Properties predicted by machine learning:

At the ML-r2SCAN+rVV10 level, Au6Ba3Co16Mg9Pt2 [P6/mmm] shows a bulk modulus B of 90 GPa.
According to ML-r2SCAN+rVV10, BiO5Ru2 [Pnma] has an unscreened plasma frequency of 1.65 eV.
According to ML-r2SCAN+rVV10, H14N2O3Pb14 [P-1] has an electron effective mass of 0.42 m₀.
At the ML-r2SCAN+rVV10 level, amorphous Zn47Ga34Sn19 oxide (remark: a learned potential made the glass) shows a formation energy per atom (E_form) of -1.77 eV per atom.